GeSb2O4 in #160 was studied in ML-HSE06 with spin–orbit coupling, where its hole mass equals 0.93 m_e.
Within ML-r²SCAN+rVV10, BaDy2S4 in Pnma is found to have a hole mass of 0.97 m_e.
Within ML-r2SCAN, CdK2F4 in #55 is found to have a hole mass of 7.3 m_e.
AsP15C2 in #2 was studied in ML-r²SCAN+rVV10, where its hole mass equals 0.88 m_e.
Within ML-r²SCAN+rVV10, K2Mg3Br8 in C2/m is found to have a hole mass of 4.3 m_e.
Within ML-r²SCAN+rVV10, KRbSiTeS2 in #12 is found to have a hole mass of 1.48 m_e.
Ga8HgMg15P8N32 in #1 was studied in ML-r2SCAN, where its hole mass equals 3.21 m_e.
TaRuK2O6 in #65 was studied in ML-r²SCAN+U, where its hole mass equals 2.12 m_e.
Au3Rb2CsAs2 in #166 was studied in ML-r²SCAN+rVV10, where its hole mass equals 0.66 m_e.
Within ML-r²SCAN+rVV10, Sn2Pr2NaKS6 in #2 is found to have a hole mass of 0.80 m_e.
C13H13BrO3 in C2 was studied in ML-r²SCAN+rVV10, where its hole mass equals 8.9 m_e.
Within ML-r²SCAN+U, OsCoCaO6 in #149 is found to have a hole mass of 7.7 m_e.
RbBSe3 in I-42m was studied in ML-r2SCAN, where its hole mass equals 1.20 m_e.
BaFr2P2O7 in #15 was studied in ML-r2SCAN, where its hole mass equals 7.8 m_e.
Ba(AtO3)2·H2O in #15 was studied in ML-r2SCAN, where its hole mass equals 3.4 m_e.
CdAl2Br8 in C2/m was studied in ML-r²SCAN+rVV10, where its hole mass equals 3.4 m_e.
Within ML-r²SCAN+U+rVV10, ScF5 in Pbcm is found to have a hole mass of 5.0 m_e.
Within ML-r²SCAN+rVV10, C10H24N2NiO6 in #5 is found to have a hole mass of 12.3 m_e.
ScSmBa2Te5 in #36 was studied in ML-r²SCAN+rVV10, where its hole mass equals 0.61 m_e.
YH2Cl in #166 was studied in ML-r²SCAN+rVV10, where its hole mass equals 0.295 m_e.
Within ML-r²SCAN+rVV10, CsTcCl4 in Cmcm is found to have a hole mass of 5.6 m_e.
Within ML-r²SCAN+U+rVV10, TiRbBr3 in #2 is found to have a hole mass of 11.3 m_e.
Within ML-r²SCAN+U, BaTi2NiSnO9 in P-1 is found to have a hole mass of 4.0 m_e.
Within ML-r²SCAN+U, Cr2PbBaO5 in #4 is found to have a hole mass of 9.8 m_e.